Estimates, from a fitted model

# ML-estimated band gap [eV]
BiV$_2$InO$_8$ (I4$_1$/amd, #141) 2.37
Cs$_{1.94}$K$_{0.06}$MgSn$_3$Se$_8$ 1.94
Ba32Si16O65 6.28
Al$_2$Mg$_2$Nd$_2$As$_2$O$_5$ 2.26
Hf$_3$O$_5$ 2.88
RbH$_3$C$_2$S$_3$ 3.87
Ce3Ge2Br13 3.11
MgMn2As2 1.32